| compound | space group | system | functional | remark | result |
|---|---|---|---|---|---|
| Sr3Pd2Ga4 | C2/m, #12 | - | ML-r²SCAN | - | transverse sound speed 1.90 km/s |
| K2Ba4BeCl12 | P21 | - | ML-r2SCAN+SOC | - | r2SCAN gap with the coupling 5.76 eV |
| Zn3BeO4 | Pmn21 | Si on Zn's site | ML-HSE06 | further charges may be stable | transition level below conduction band (+1/0) 0.20 eV |
| ZrMn13 | Fm-3c, #226 | - | ML-r²SCAN | - | mean sound speed 3.62 km/s |